Estimated by a model fitted to DFT

When the -2 state of vacancy-assisted P on As sites (with V_As) in GaAs (zinc-blende) is calculated with ML-HSE06, the long-range migration barrier is 2.57 eV.
When the Pd interstitial with charge +1 in ZnSe (zinc-blende) is calculated with ML-estimated HSE06, the energy barrier for diffusion (excluding formation) is 0.32 eV.
We ran surrogate r2SCAN on Lu_int^+3 in Al2O3 (θ-phase) and found that its energy barrier for diffusion (excluding formation) is 1.44 eV.
We ran surrogate HSE06 on Ti hopping via vacancies in GaSb (F-43m) (zinc-blende, on Ga's site, paired with a vacancy of Ga, charge 0) and found that its diffusion barrier is 1.79 eV.
We ran estimated HSE06 on As(i) in the +5 charge state in LiTaO3 (R3c) (rhombohedral) and found that its migration barrier is 2.93 eV.
We ran estimated r2SCAN on Ni interstitial in charge state 0 in TiO2 (I41/amd) (anatase) and found that its activation energy for migration is 0.67 eV.
We ran estimated r2SCAN on Mn atom at an interstitial site carrying total charge +1 in BAs (zinc-blende) and found that its activation energy for migration is 1.77 eV.
We ran surrogate HSE06 on Cr on interstitial sites [0] in BN (zinc-blende) and found that its kinetic barrier to long-range diffusion is 2.05 eV.
We ran surrogate r2SCAN on the Ga interstitial in charge state +3 in rutile GeO2 and found that its long-range migration barrier is 0.32 eV.
We ran ML-r2SCAN on As atom at an interstitial site carrying total charge -1 in Sc2O3 (bixbyite) and found that its diffusion barrier is 1.14 eV.
When Ni interstitial [+2] in zinc-blende ZnS is calculated with estimated HSE06, the rate-limiting migration barrier is 0.78 eV.
When diffusing Fe interstitials with charge +1 in In2O3 (bixbyite) is calculated with ML-estimated r2SCAN, the migration barrier is 0.61 eV.
We ran ML-predicted r2SCAN on the +2 state of Fe atom at an interstitial site in C (diamond-cubic) and found that its migration barrier is 2.18 eV.
We ran ML-predicted HSE06 on migration of interstitial Fe in HfO2 (P21/c) (monoclinic, charge 0) and found that its rate-limiting migration barrier is 2.36 eV.
When vacancy-mediated H_Si (V_Si partner) in NiSi2 (Fm-3m) (fluorite-type) is calculated with ML-r2SCAN, the migration barrier is 1.29 eV.
When the +2 state of mobile interstitial Zr in SiGe, ordered as zinc blende (the real alloy is random) is calculated with ML-r2SCAN, the migration barrier is 1.81 eV.